# Surrogate-model predictions for possibly hypothetical materials

Calculations on a CdS(10-10) [P63mc]/GeSe(100) [Pnma] junction, coincidence cell 2 with ML-r2SCAN+rVV10 with HSE06 band edges yield a valence offset (film less substrate) of -1.2 eV. With ML-r2SCAN+rVV10 with HSE06 band edges, we obtain for a Cs2PtC2(10-10) [P-3m1]/SnF4(001) [I4/mmm] junction a valence offset (film less substrate) of 5.2 eV. With ML-r2SCAN+rVV10 with HSE06 band edges, we obtain for C2/c SnNb2O6(100) on Pmc21 ScAlN2(010) [wurtzite (10-10)] a valence offset (film less substrate) of 0.0 eV. Calculations on a Ca4Bi2O(001) [I4/mmm]/Si(100) [Fd-3m] junction with ML-r2SCAN+rVV10 with HSE06 band edges yield a valence offset (film less substrate) of 0.2 eV.